Estimated by a model fitted to DFT

We ran ML-HSE06 hybrid DFT on a C_O-As_Zr pair in HfZrO4 (HZO) (Pc) (long-range-ordered alloy) and found that its association energy for neutral defects (positive means attraction) is 2.83 eV.
When a F_i-Ba_Ga pair in β-gallium oxide is calculated with ML-HSE06 hybrid DFT, the association energy for neutral defects (positive means attraction) is 1.31 eV.